Estimates, from a fitted model

# ML-estimated second-order elastic constant C11 [GPa]; ML-estimated linear thermal expansion coefficient [ppm/°C]; ML-estimated thermal conductivity [W/(m K)]
Na9Ge2Bi3Se11: 45, 25, 0.49
Ta3MoDy2: 180, 6.5, 11
Hg0.95Zn0.05Te: 58, 5.3, 1.2
La2Ga2.516Sn0.05: 100, 13, 2.3
TaFe1.61V0.39: 340, 9, 7.3
Ni2Al2SbH (I4/mmm, #139): 180, 12, 37
Fe0.49Mn0.51: 190, 13, 27
Mg0.99Mn0.01O2H2: 160, 14, 16
Al2Ni2TbC: 220, 10, 22
Na0.96K0.04Cl: 49, 40, 4.6
Al3NaBr10: 15, 31, 0.59
Sb1.8P0.2O3 (Fd-3m, #227): 53, 16, 1.5
AlNi2Sn: 170, 15, 36
Tm4Ti5TeO15: 270, 9, 1.8
Nd3Ge2Ni6 (Im-3m): 160, 13, 9
Te0.4O0.6: 80, 16, 2.9
LiI0.05Br0.95 (Fm-3m, #225): 38, 50, 1.3
dicobalt trioxide (Co2O3): 390, 8, 17
Er4Sr3O9 (R3, #146): 210, 9, 2.1
CuMn: 130, 16, 50
chlorine monofluoride (ClF): 11, 43, 1.8
InNaBa3Br10: 36, 30, 0.44
Ta0.34W0.66: 410, 5.3, 65
Cu2SiO4: 270, 9, 5.4
Mn2Au2HoC: 180, 12, 6.6
ZrC0.9661O0.0299: 470, 7.3, 34
Sr0.8Ba1.2MgO4: 150, 15, 1.6
Zn0.74Fe0.18Mg0.0792Sr0.0008Al2O4: 290, 6.4, 7.6
V3Eu2LaO12: 190, 4.6, 3.7
Cu0.99Au0.01: 170, 16, 370
Cs2AlCuAgCl8: 23, 26, 0.47
ZrC0.752N0.188: 470, 7.5, 35